Machine-learning estimates, not calculations

1. hexagonal Ti₅Si₃(101̄1) covered by orthorhombic Ti₃B₄(001): ML-estimated r²SCAN+rVV10 interfacial work of separation 3.71 J/m2
2. Fm-3m HfC(100) on Pm-3m TmIn3(111): ML-estimated r²SCAN+rVV10 interfacial work of separation 1.68 J/m2
3. Ca(111) on WSi2(001) (molybdenum disilicide structure): ML-estimated r²SCAN+rVV10 (remark: this method has passed no lab check, and failed one on pairs that react) interfacial work of separation 2.82 J/m2
4. cubic ThO₂(110) covered by cubic Ca₃BiN(110): ML-estimated r²SCAN+rVV10 interfacial work of separation 1.57 J/m2
5. Mg(0001)/rock salt-type VC(001) interface: ML-estimated r²SCAN+rVV10 (remark: this method has passed no lab check, and failed one on pairs that react) interfacial work of separation 1.88 J/m2
6. Ag(111)/δ-MoN-type MoN(0001) interface: ML-estimated r²SCAN+rVV10 (remark: this method has passed no lab check, and failed one on pairs that react) interfacial work of separation 1.75 J/m2
7. monoclinic La₂SiO₅(100) covered by HfO₂(010) [Pbca]: ML-estimated r²SCAN+rVV10 interfacial work of separation 1.87 J/m2
8. tetragonal BaHI(001) covered by monoclinic NbSb₂(101̄): ML-estimated r²SCAN+rVV10 (remark: this method failed a lab check: work of separation) interfacial work of separation 0.29 J/m2
9. cubic V(110) covered by tetragonal TaAs(101): ML-estimated r²SCAN+rVV10 interfacial work of separation 4.18 J/m2
10. monoclinic Sr₂B₂O₅(101) covered by tetragonal MoO₂(101): ML-estimated r²SCAN+rVV10 (remark: this method failed a lab check: work of separation) interfacial work of separation 1.1 J/m2
11. P63/mmc WB2(0001) on Fm-3m TaC(100): ML-estimated r²SCAN+rVV10 interfacial work of separation 4.32 J/m2
12. cubic ScSb(100) covered by cubic Au(100): ML-estimated r²SCAN+rVV10 interfacial work of separation 1.9 J/m2
13. tetragonal ScVO₄(101) covered by tetragonal BAsO₄(100): ML-estimated r²SCAN+rVV10 interfacial work of separation 0.63 J/m2
14. Cmcm ScGe(001) on Fm-3m MgO(100): ML-estimated r²SCAN+rVV10 (remark: this method failed a lab check: work of separation) interfacial work of separation 0.63 J/m2
15. Zn(0001)/SnO2-terminated cubic perovskite-type BaSnO₃(001) interface: ML-estimated r²SCAN+rVV10 (remark: this method failed a lab check: a work of adhesion's change between two substrates) interfacial work of separation 1.12 J/m2
16. rhombohedral RbHoSe₂(0001) covered by hexagonal LiO(112̄0): ML-estimated r²SCAN+rVV10 interfacial work of separation 0.46 J/m2
17. Pm-3m TiRu(110) on Ccce AuSn4(001): ML-estimated r²SCAN+rVV10 interfacial work of separation 2.84 J/m2
18. hexagonal Cd(101̄1) covered by tetragonal NbAs(001): ML-estimated r²SCAN+rVV10 interfacial work of separation 2.9 J/m2
19. tetragonal PdS(001) covered by cubic CdTe(100): ML-estimated r²SCAN+rVV10 interfacial work of separation 0.9 J/m2
20. F-43m AlP(110) on I-42d CaGeN2(110): ML-estimated r²SCAN+rVV10 interfacial work of separation 1.55 J/m2
21. Pm-3m RbAu(100) on Pnma SrZrO3(101): ML-estimated r²SCAN+rVV10 interfacial work of separation 0.78 J/m2
22. Nb(110)/scheelite-type HfGeO₄(001) interface: ML-estimated r²SCAN+rVV10 (remark: this method failed a lab check: a work of adhesion's change between two substrates) interfacial work of separation 2.98 J/m2
23. cubic PbS(110) covered by tetragonal PbTiO₃(100): ML-estimated r²SCAN+rVV10 interfacial work of separation 0.8 J/m2
24. monoclinic SrNb₂O₆(010) covered by orthorhombic SrSn(111): ML-estimated r²SCAN+rVV10 (remark: this method failed a lab check: work of separation) interfacial work of separation 0.89 J/m2
25. cubic ThN(100) covered by cubic Na(100): ML-estimated r²SCAN+rVV10 interfacial work of separation 0.52 J/m2
26. cubic Ni(111) covered by cubic CoAl(111): ML-estimated r²SCAN+rVV10 interfacial work of separation 4.25 J/m2
27. orthorhombic Au₂O₃(010) covered by TiO₂(101) [I4₁/amd]: ML-estimated r²SCAN+rVV10 interfacial work of separation 2.2 J/m2
28. tetragonal Si₃Ge(210) [diamond structure (310)] covered by cubic TbMg(100): ML-estimated r²SCAN+rVV10 (remark: this method failed a lab check: work of separation) interfacial work of separation 3.06 J/m2
29. rhombohedral RbNdS₂(101̄4) covered by orthorhombic BiNbO₄(010): ML-estimated r²SCAN+rVV10 interfacial work of separation 0.51 J/m2
30. trigonal BaMg₂Sb₂(0001) covered by rhombohedral PtCoO₂(0001): ML-estimated r²SCAN+rVV10 (remark: this method failed a lab check: work of separation) interfacial work of separation 3.26 J/m2
31. tetragonal Cu₂CdSnTe₄(001) covered by cubic ScRh₃(100): ML-estimated r²SCAN+rVV10 (remark: this method failed a lab check: work of separation) interfacial work of separation 2.56 J/m2
32. P-4m2 AlInP2(001) [zincblende (100)] on P43212 ZnP2(001): ML-estimated r²SCAN+rVV10 interfacial work of separation 0.84 J/m2